These calculated values have been blurred a little, so none is exact

beta-trisilicon tetranitride, H at an interstitial site complexed with B substituting for Si | approximate HSE06 | trap level E_t − E_v (2-/0): 4.48 eV
m-hafnium(IV) oxide, Hf vacancy defect complexed with W substituting for Hf | approximate HSE06 (remark: W_Hf–v_Hf(+2) can rearrange into a lower defect; the host may rearrange around W_Hf–v_Hf(+2); a lower state of W_Hf–v_Hf(+2) may be missing; W_Hf–v_Hf can rearrange into a lower defect; the host may rearrange around v_Hf(0)) | E_b (> 0 is attractive) for (W_Hf–Vac_Hf)[2+] formed from W_Hf[2+] + Vac_Hf[0]: -0.39 eV
monoclinic InGaZnO₄ (indium gallium zinc oxide) (space group P2/m), W substituting for In complexed with Sn substituting for Ga, an ordered alloy | approximate HSE06 (remark: Sn_Ga–W_In(+4) can rearrange into a lower defect; Sn_Ga–W_In(+4) may not be converged; W_In(+3) may not be converged) | E_b (> 0 is attractive) for p-type limit, E_F = E_v: -0.7 eV
BN (space group F-43m), Be on B's site next to C on N's site | approximate HSE06 | trap level E_t − E_v (1-/0): 1.38 eV
monoclinic gallium sesquioxide, Sn substituting for Ga complexed with Hf substituting for Ga | approximate HSE06 | E_b (> 0 is attractive) for neutral defects: -0.71 eV
zircon-type hafnium(IV) silicate, N interstitial migration, -3 charge state | approximate HSE06 | migration barrier along [0 1 0]: 1.52 eV
wurtzite GaN (space group P63mc), Sn on Ga's site next to Zn on Ga's site | approximate HSE06 | E_b (> 0 is attractive) for neutral defects: 3.16 eV
4H-carborundum, Be substituting for Si complexed with B substituting for Si | approximate HSE06 | trap level E_t − E_v (3-/2-): 2.2 eV